Estimates for ideal, clean interfaces

Calculations on a Ca$_3$PN(100) [Pm$\bar{3}$m]/CaTe(100) [Fm$\bar{3}$m] stack with ML-predicted r2SCAN+rVV10 yield a work of separation of 1.02 J/m².

With ML-predicted r2SCAN+rVV10, we obtain for an YAg(110) [Pm$\bar{3}$m]/HfW$_2$(100) [Fd$\bar{3}$m] stack a work of separation of 3.4 J/m².

With ML-predicted r2SCAN+rVV10, we obtain for a Sn(110) [I4$_1$/amd]/BaMoO$_4$(001) [I4$_1$/a] stack (remark: this method failed a lab check: work of separation) a work of separation of 0.34 J/m².

With ML-predicted r2SCAN+rVV10, we obtain for a RuAl$_2$(001) [Fddd]/Zn$_2$SnO$_4$(101) [Imma] [spinel (111)] stack a work of separation of 1.64 J/m².